These calculated values have been blurred a little, so none is exact

beta-Ga2O3 (C2/m), substitutional N on the O site next to substitutional Li on the Ga site | approximate HSE06 | E_bind (positive if bound) for Li_Ga (q = -2) + N_O (q = -1) -> (Li_Ga-N_O) (q = -3): -1.22 eV